Estimated by a model fitted to DFT

## Cu2CdSiTe4(001)/PbZrO3(001)
ML-estimated r2SCAN+rVV10 results
work of separation: 0.77 J/m²

## Ni2In3(0001)/hexagonal ZnS(0001)B
ML-estimated r2SCAN+rVV10 results
remark: this method failed a lab check: work of separation
work of separation: 0.74 J/m²

## Pm-3m SrZrO3(100) on Fm-3m KBr(100)
ML-estimated r2SCAN+rVV10 results
work of separation: 0.45 J/m²

## Ni3Ge(111)/MgB4(100)
ML-estimated r2SCAN+rVV10 results
remark: this method failed a lab check: work of separation
work of separation: 2.33 J/m²

## Pt(111)/Sc2Te3(001)
ML-estimated r2SCAN+rVV10 results
remark: this method failed a lab check: work of separation
work of separation: 1.69 J/m²

## TiC(100)/TiW(111) [bcc (111)]
ML-estimated r2SCAN+rVV10 results
work of separation: 3.38 J/m²

## Rb2ZnCl4(001)/WSe2(0001)
ML-estimated r2SCAN+rVV10 results
work of separation: 0.23 J/m²

## Pnma TiB(101) on Pm-3m MgPd(110)
ML-estimated r2SCAN+rVV10 results
work of separation: 2.94 J/m²